Surrogate-model predictions for known or invented materials

Calculations on AgRu(SiTe4)2 in C2/m with ML-DFT-r2SCAN (remark: probably metallic, and in good metals electrons carry most of the heat) yield a minimal lattice thermal conductivity (k_min) of 0.367 W m⁻¹ K⁻¹.
Calculations on NiPt12Zn3 in P4/mmm with ML-DFT-r2SCAN (remark: probably metallic, and in good metals electrons carry most of the heat) yield a minimal lattice thermal conductivity (k_min) of 0.786 W m⁻¹ K⁻¹.
With ML-DFT-r2SCAN, we obtain for Ag2ZnSn2 in P-1 (remark: probably metallic, and in good metals electrons carry most of the heat) a minimal lattice thermal conductivity (k_min) of 0.458 W m⁻¹ K⁻¹.
With ML-DFT-r2SCAN, we obtain for Co6ZnGa4 in P-6m2 (remark: probably metallic, and in good metals electrons carry most of the heat) a minimal lattice thermal conductivity (k_min) of 1.06 W m⁻¹ K⁻¹.
Calculations on Ti2HgAs2IrC2 in P63mc with ML-DFT-r2SCAN (remark: probably metallic, and in good metals electrons carry most of the heat) yield a minimal lattice thermal conductivity (k_min) of 0.800 W m⁻¹ K⁻¹.
With ML-DFT-r2SCAN, we obtain for YAuZn in P4/nmm (remark: probably metallic, and in good metals electrons carry most of the heat) a minimal lattice thermal conductivity (k_min) of 0.500 W m⁻¹ K⁻¹.
Calculations on YIr2SiP in I4mm with ML-DFT-r2SCAN (remark: probably metallic, and in good metals electrons carry most of the heat) yield a minimal lattice thermal conductivity (k_min) of 1.02 W m⁻¹ K⁻¹.
Calculations on HfO(NO3)2 in P21 with ML-r2SCAN+rVV10 yield a minimal lattice thermal conductivity (k_min) of 0.733 W m⁻¹ K⁻¹.
Calculations on CsK2Dy3S6 in P-1 with ML-r2SCAN+rVV10 yield a minimal lattice thermal conductivity (k_min) of 0.557 W m⁻¹ K⁻¹.
Calculations on LaIn4 in I4/m with ML-DFT-r2SCAN (remark: probably metallic, and in good metals electrons carry most of the heat) yield a minimal lattice thermal conductivity (k_min) of 0.387 W m⁻¹ K⁻¹.
Calculations on Sr3Au4As2 in C2/m with ML-r2SCAN+rVV10 (remark: probably metallic, and in good metals electrons carry most of the heat) yield a minimal lattice thermal conductivity (k_min) of 0.475 W m⁻¹ K⁻¹.
With ML-DFT-r2SCAN, we obtain for Ca2PdIn8 in P4/mmm (remark: probably metallic, and in good metals electrons carry most of the heat) a minimal lattice thermal conductivity (k_min) of 0.492 W m⁻¹ K⁻¹.
With ML-r2SCAN+U, we obtain for LiSbMo3O8 in P3m1 a minimal lattice thermal conductivity (k_min) of 1.29 W m⁻¹ K⁻¹.
With ML-r2SCAN+U, we obtain for Ba2CoF6 in Cmce a minimal lattice thermal conductivity (k_min) of 0.795 W m⁻¹ K⁻¹.
Calculations on YInV2 in Amm2 with ML-DFT-r2SCAN (remark: probably metallic, and in good metals electrons carry most of the heat) yield a minimal lattice thermal conductivity (k_min) of 0.703 W m⁻¹ K⁻¹.
Calculations on TbAgO3 in Pnma with ML-DFT-r2SCAN yield a minimal lattice thermal conductivity (k_min) of 0.97 W m⁻¹ K⁻¹.
Calculations on HgIn4Ru2O in P2/m with ML-r2SCAN+rVV10 (remark: probably metallic, and in good metals electrons carry most of the heat) yield a minimal lattice thermal conductivity (k_min) of 0.613 W m⁻¹ K⁻¹.
With ML-DFT-r2SCAN, we obtain for LaNb(PO4)2(SO4) in Cc a minimal lattice thermal conductivity (k_min) of 1.00 W m⁻¹ K⁻¹.
Calculations on Sc4SnTe4 in C2/m with ML-r2SCAN+rVV10 yield a minimal lattice thermal conductivity (k_min) of 0.540 W m⁻¹ K⁻¹.
With ML-DFT-r2SCAN, we obtain for Nb2Ru3Sr in P4/mmm (remark: probably metallic, and in good metals electrons carry most of the heat) a minimal lattice thermal conductivity (k_min) of 0.815 W m⁻¹ K⁻¹.
Calculations on NaY(IO3)4 in P-1 with ML-r2SCAN+rVV10 yield a minimal lattice thermal conductivity (k_min) of 0.750 W m⁻¹ K⁻¹.
Calculations on MgHCl in P4/nmm with ML-DFT-r2SCAN yield a minimal lattice thermal conductivity (k_min) of 1.13 W m⁻¹ K⁻¹.
With ML-DFT-r2SCAN, we obtain for Ti6Zn5Al in Immm (remark: probably metallic, and in good metals electrons carry most of the heat) a minimal lattice thermal conductivity (k_min) of 1.13 W m⁻¹ K⁻¹.
Calculations on botallackite (Cu2(OH)3Cl) with ML-r2SCAN+rVV10 yield a minimal lattice thermal conductivity (k_min) of 1.13 W m⁻¹ K⁻¹.
With ML-DFT-r2SCAN, we obtain for Y3Nb7Ir2 in R-3m (remark: probably metallic, and in good metals electrons carry most of the heat) a minimal lattice thermal conductivity (k_min) of 0.716 W m⁻¹ K⁻¹.
With ML-DFT-r2SCAN, we obtain for Zr4Ge2TaP in P-3m1 (remark: probably metallic, and in good metals electrons carry most of the heat) a minimal lattice thermal conductivity (k_min) of 0.87 W m⁻¹ K⁻¹.
With ML-r2SCAN+rVV10, we obtain for Ni4ScFO in I4mm (remark: probably metallic, and in good metals electrons carry most of the heat) a minimal lattice thermal conductivity (k_min) of 1.21 W m⁻¹ K⁻¹.
Calculations on TiCoBN in P4/nmm with ML-DFT-r2SCAN (remark: probably metallic, and in good metals electrons carry most of the heat) yield a minimal lattice thermal conductivity (k_min) of 2.44 W m⁻¹ K⁻¹.
Calculations on LaYRhPd in Amm2 with ML-DFT-r2SCAN (remark: probably metallic, and in good metals electrons carry most of the heat) yield a minimal lattice thermal conductivity (k_min) of 0.509 W m⁻¹ K⁻¹.
Calculations on Nd3Ag3TiS8 in R-3m with ML-DFT-r2SCAN yield a minimal lattice thermal conductivity (k_min) of 0.515 W m⁻¹ K⁻¹.
Calculations on TiPd3Pt4 in I4/mmm with ML-DFT-r2SCAN (remark: probably metallic, and in good metals electrons carry most of the heat) yield a minimal lattice thermal conductivity (k_min) of 0.825 W m⁻¹ K⁻¹.
With ML-r2SCAN+rVV10, we obtain for In2SnS in I-42d a minimal lattice thermal conductivity (k_min) of 0.417 W m⁻¹ K⁻¹.